Machine-learning estimates, not calculations

ML-HSE06 predicts that a nearest-neighbor pair of a Cu atom at an interstitial site and a Si_Al substitution in α-Al2O3 (remark: shallow levels aren't counted) has a position of the 0/-2 level above the VBM of 7.22 eV.

estimated HSE06 gives a complex of an As_Si substitution and an In atom occupying a C site in 4H-SiC (remark: shallow levels aren't counted) a transition level for +2/+1 relative to the VBM of 0.46 eV.

surrogate HSE06 gives Ta substituting for Hf beside a Nb atom occupying a Hf site in monoclinic HfO2 (space group P21/c) (remark: shallow levels aren't counted) a 0/-1 thermodynamic level (from VBM) of 4.75 eV.

estimated HSE06 gives O on Si's site next to Sn on Si's site in silicon (remark: shallow levels aren't counted) a +1/0 ionization level above the VBM of 0.51 eV.

ML-predicted HSE06 predicts that Cl on the N sublattice as a nearest neighbour of substitutional Sn on the Ga site in wurtzite GaN (remark: shallow levels aren't counted) has an energy of the +3/+1 transition above the valence band top of 2.13 eV.

ML-estimated HSE06 gives Ag on Ga's site next to C on O's site in monoclinic Ga2O3 (remark: shallow levels aren't counted) a -1/-2 charge-state transition energy above the VBM of 3.52 eV.